Surrogate-model predictions

crystal	theory	remark	work of separation [J/m²]
Zr(0001) on ZrO2(−111) (baddeleyite structure)	ML-r2SCAN+rVV10	this method failed a lab check: a work of adhesion's change between two substrates	2.38
P6/mmm TaB2(10-11) on Fm-3m LiF(100)	ML-r2SCAN+rVV10	this method failed a lab check: work of separation	0.65
L12 ThRh$_3$(110)/trigonal HfTe$_2$(0001) interface	ML-r2SCAN+rVV10	-	1.82
anti-ThCr2Si2-type Gd$_2$BiO$_2$(001)/body-centered tetragonal In(101) interface	ML-r2SCAN+rVV10	-	1.61
orthorhombic YCuS$_2$(001)/tetragonal AgAuF$_4$(112) interface	ML-r2SCAN+rVV10	-	0.72
bcc W(100)/hexagonal Tm(10-10) interface	ML-r2SCAN+rVV10	-	3.86
tetragonal Si$_3$Ge(110) [diamond structure (100)]/orthorhombic Sr$_3$As$_4$(010) interface	ML-r2SCAN+rVV10	-	1.17
tetragonal CuGaSe$_2$(101)/tetragonal TeO$_2$(110) interface	ML-r2SCAN+rVV10	-	0.7